Surrogate-model predictions

InGaZnO4 in P2/m, interstitial Ba diffusion, ordered crystalline, charge +2
functional: ML-r2SCAN
migration enthalpy: 1.39 eV

zinc-blende SiGe, Cr at an interstitial site adjacent to substitutional Ru on the Si site, an ordered alloy
functional: ML-estimated HSE06
binding energy (attraction positive) for Ru_Si(-1) + Cr_i(0) → Ru_Si–Cr_i(-1): 0.92 eV

4H-SiC, vanadium atom occupying a Si lattice site neighboring a Be atom occupying a Si lattice site
functional: ML-predicted HSE06
remark: shallow levels aren't counted
(0/−1) level relative to the valence band maximum: 0.65 eV

W in Im-3m, Re substituting W and migrating via a W vacancy, bcc
functional: ML-estimated r2SCAN
migration enthalpy: 2.04 eV

TiO2, Au(i) [+2], rutile
functional: ML-predicted r2SCAN
migration barrier: 0.69 eV

molybdenite (MoS2) in P63/mmc, fluorine replacing a sulfur atom paired with an extra, interstitial oxygen atom
functional: ML-predicted HSE06
binding energy for E_F pinned at mid-gap: 0.51 eV

HfZrO4 in Pc, Y atom occupying a Zr site beside N replacing an O atom, an ordered alloy
functional: estimated HSE06
binding energy of the +2 complex: 0.59 eV

beta-Ga2O3, C_Ga-Mg_Ga pair
functional: ML-estimated HSE06
remark: shallow levels aren't counted
energy of the +1/0 transition below the conduction band bottom: 3.19 eV

CaF2 in Fm-3m, Ni atom at an interstitial site in the +1 charge state, fluorite-type
functional: ML-predicted r2SCAN
migration barrier: 1.65 eV

bixbyite Y2O3, 1NN complex of the Zn-on-Y substitution with Ca substituting for Y
functional: surrogate HSE06
binding energy (positive if they attract) (Fermi level at the conduction band's bottom): -0.62 eV

wurtzite ZnO in P63mc, Be on Zn's site next to Ga on O's site
functional: surrogate HSE06
neutral complex dissociation energy: 1 eV

w-AlN, As on N's site next to interstitial H
functional: surrogate HSE06
binding energy with the Fermi level at the conduction band's bottom: 0.28 eV